Surrogate-model predictions

When As on O's site next to Ca on Hf's site in monoclinic HfO2 (space group P21/c) is calculated with estimated HSE06, the binding energy (positive if they attract) (As_O(+3) + Ca_Hf(-2) → As_O–Ca_Hf(+1)) is 2.27 eV.